ML-HSE06 + spin-orbit coupling gives the AlSb0.3125P0.6875/GaP0.8125As0.1875 heterojunction on GaP(001) (remark: this method failed a lab check) a valence band step from the second layer to the first layer of 0.46 eV.

ML-HSE06 + spin-orbit coupling gives the InP/In0.5625Al0.1875Ga0.25As heterojunction on InP(110) (remark: this method failed a lab check) a valence band step from the second layer to the first layer of -0.36 eV.

ML-HSE06 + spin-orbit coupling gives GaSb/In0.25Ga0.75Sb on GaP(001) (remark: this method failed a lab check) a valence band step from the second layer to the first layer of -0.07 eV.

ML-HSE06 + spin-orbit coupling predicts that the Cd0.9375Zn0.0625Te/Mg0.125Cd0.875Te heterojunction on Cd0.5Mg0.5Te(110) (remark: this method failed a lab check) has a valence band step from the second layer to the first layer of 0.09 eV.